Values estimated by a neural network for possibly hypothetical materials (not simulated directly):

ML-r2SCAN meta-GGA gives HfZn2 on AlGaN2(0001) a γ_int of -0.51 J m-2. ML-r2SCAN meta-GGA predicts that Ru8Ir5Ra in Fm-3m has an ωp of 4.73 eV. an ML model of a dielectric-dependent hybrid + spin-orbit coupling gives NaSbO3/CaSnO3 on PbZr0.25Sn0.75O3(001) (remark: this method failed a lab check) a conduction band step from NaSbO3 to CaSnO3 of 1.56 eV. ML-r2SCAN meta-GGA gives triclinic Ac1 Fe2 K3 O3 Se3 in No. 2 a CBM effective mass of 20.5 m_e. ML-r2SCAN meta-GGA gives orthorhombic Si7 Th2 Y2 in No. 59 a K0 of 95 GPa. ML-r2SCAN+rVV10 predicts that single-layer MoS2 supported on As(01-12) has a work per unit area to rigidly separate the interface of 0.38 J m-2. ML-r2SCAN meta-GGA predicts that the monoclinic Ag2 Pa1 S4 Tl1(0 0 1) surface in No. 12 has an E_vac − E_VBM of 4.84 eV. ML-r2SCAN+rVV10 predicts that trigonal As1 In1 Se2 Zn2 in No. 156 has a K0 of 63 GPa. ML-r2SCAN+U+rVV10 gives TlV2In2H3F12 in Cm a hole effective mass of 21.7 m_e. ML-r2SCAN+rVV10 with HSE06 band edges predicts that a cubic MgAu(110) contact to orthorhombic LaLuO3(100) (remark: this method failed a lab check) has a Schottky barrier height for electrons of 2.77 eV. ML-r2SCAN+rVV10 gives the face-centered cubic Al(111)/tetragonal PdHg(101) interface (remark: this method failed a lab check) an interfacial work of separation of 2.39 J m-2. ML-r2SCAN with HSE06 band edges predicts that interstitial La in LaGaO3 in R3c (in the growth that favours it most) (remark: further charges may be stable) has a defect formation energy with EF halfway between the VBM and CBM of 7.49 eV.